| compound | symmetry | case | functional | remark | defect's formation energy in mid-gap, under the growth that favours it [eV] |
|---|---|---|---|---|---|
| Sb₂AsS₂ | C2/m, no. 12 | Ag at an interstitial site (Agᵢ) | an ML model of the study of a defect (r2SCAN+rVV10, against HSE06's band edges) | further charges may be stable | 1.02 |